* calcium scandium silicate [P21, No. 4]: ML-r²SCAN electronic dielectric constant 3.2